- Nd4O5Se in P-3m1: ML-HSE (remark: 4f levels left out) predicted band gap 3.27 eV
- MnGe2O4 in Fd-3m: ML-HSE predicted band gap 2.98 eV
- CsRbAl2Te4 in C2/c: ML-HSE predicted band gap 2.82 eV
- NaPF6 in R-3: ML-G0W0 with spin-orbit coupling predicted band gap 11.26 eV